ML estimates for materials that may not exist (not calculations).

crystal	symmetry	case	method	remark	result
PbSnO3/KNb0.5Sb0.5O3 heterojunction, coherently strained to (001)-oriented K0.5Na0.5Ta0.25Nb0.75O3	-	-	an ML model of a dielectric-dependent hybrid + SOC	this method failed a lab check	band offset CBM(KNb0.5Sb0.5O3) − CBM(PbSnO3) 0.62 eV
Li2HfMo3Se6	C2/c	-	ML-r²SCAN+rVV10	without LO-TO splitting	ω_max(Γ) 338 cm⁻¹
Al2Ga2P2Se5S2	P21/c	-	ML-r²SCAN and r²SCAN+rVV10	-	electronic contribution to the dielectric constant 5.82
V3Ni on amorphous ZrO2	-	-	ML-DFT (r2SCAN)	a learned potential made the glass; this method failed a lab check	Φ_m,eff 4.03 eV
BaSi6/Si(110) metal-semiconductor junction, with Ga segregated at the interface	-	-	ML-r²SCAN with HSE06 band edges	this method failed a lab check	n-SBH 0.72 eV
film of a-Lu2O3 on 3C-SiC	-	-	ML-r²SCAN with hybrid band edges	a learned potential made the glass; this method failed a lab check	electron barrier height 2.71 eV
ZnSn(BO3)2	R-3	substitutional N impurity at the O site	ML-DD-RSH-CAM	further charges may be stable	(+1/0) CTL above the VBM 2.30 eV
Li3GePSeO4	P1	-	ML-r²SCAN+rVV10	-	predicted electronic band gap 3.08 eV